Estimated by a model fitted to DFT

[surrogate hybrid DFT (HSE06)] zinc-blende gallium monoarsenide, nearest-neighbor Cl_As–Sn_Ga pair: binding energy (positive if they attract) (Cl_As(+2) + Sn_Ga(+1) → Cl_As–Sn_Ga(+3)) = -0.79 eV